{"compound": "Nb2 O7 Sr2", "space_group": "Cmcm", "method": "ML-r2SCAN, of the electrons alone, at long wavelengths", "index of refraction": 2.1}
{"compound": "RuTeCl3", "space_group": "P42/mnm", "method": "ML-r2SCAN+rVV10 shifted to the HSE06 gap", "n_o(589 nm)": 3.2}
{"compound": "Ba3 O9 Sc1 Si2", "space_group": "P-3m1", "method": "ML-r²SCAN", "reflectivity at the dip [%]": 4}
{"compound": "Cd1 Rb2 Si1 Te4", "space_group": "C2", "method": "ML-r2SCAN+rVV10", "mass per unit volume [g/cc]": 4.6}